{"compound": "single-layer α-In₂Se₃ (octahedral In down)/NbS₂ interface", "method": "ML-r2SCAN+rVV10", "ideal work of separation (unrelaxed) [J/m²]": 0.3}
{"compound": "single-layer ZrSe₂/Os (101̄0) interface", "method": "ML-r2SCAN+rVV10", "ideal work of separation (unrelaxed) [J/m²]": 1.7}
{"compound": "single-layer WSSe (S side down)/Cu (100) interface", "method": "ML-r2SCAN+rVV10", "ideal work of separation (unrelaxed) [J/m²]": 1.0}
{"compound": "monolayer SnSe2 on Sb(0001)", "method": "ML-r2SCAN+rVV10", "ideal work of separation (unrelaxed) [J/m²]": 0.3}
{"compound": "single-layer MoS₂/Mo (111) interface", "method": "ML-r2SCAN+rVV10", "ideal work of separation (unrelaxed) [J/m²]": 2.1}
{"compound": "single-layer ZrSe₂/NbS₂ interface", "method": "ML-r2SCAN+rVV10", "ideal work of separation (unrelaxed) [J/m²]": 0.3}
{"compound": "single-layer Sb₂Te₃/IrTe₂ interface", "method": "ML-r2SCAN+rVV10", "ideal work of separation (unrelaxed) [J/m²]": 0.3}
{"compound": "single-layer InSe/Sc (0001) interface", "method": "ML-r2SCAN+rVV10", "ideal work of separation (unrelaxed) [J/m²]": 5.6}
{"compound": "monolayer antimonene on Au(110)", "method": "ML-r2SCAN+rVV10", "ideal work of separation (unrelaxed) [J/m²]": 1.1}
{"compound": "single-layer GeS/1T-TaSe₂ interface", "method": "ML-r2SCAN+rVV10", "ideal work of separation (unrelaxed) [J/m²]": 0.3}
{"compound": "single-layer HfS₂/V (110) interface", "method": "ML-r2SCAN+rVV10", "ideal work of separation (unrelaxed) [J/m²]": 2.9}
{"compound": "single-layer WSSe (S side down)/Y (0001) interface", "method": "ML-r2SCAN+rVV10", "ideal work of separation (unrelaxed) [J/m²]": 2.2}